Formula	Symmetry	Case	Theory	Result
Ca2Pt2Sn3	C2/m, #12	-	ML-r²SCAN	interband ε2 (5 eV) 6.74
Ir15Mg2Y3Zn10	P63/mmc, #194	-	ML-r²SCAN	interband ε2 (5 eV) 6.64
B4TaY	P6/mmm, #191	-	ML-r²SCAN	states at Fermi level 0.127 per eV per atom
HfO4Zr	I41/amd, #141	neutral O monovacancy (V_O), O-rich chemical potentials	ML-r²SCAN	change of net moment 0.00 μB
Al2NiO5	Pnnm, #58	-	ML-r2SCAN+U	largest atomic moment 1.41 μB
KBe2InF8	C2/m	-	ML-r2SCAN + SOC	conduction spin splitting coefficient α 0.0000 eV Å
Al5CoNi4	P4/mmm, #123	-	ML-r²SCAN	elastic constant (C66) 140.3 GPa
MnB4Co	P4/mmm	-	ML-r²SCAN	interband ε2 (1.25 eV) 21.4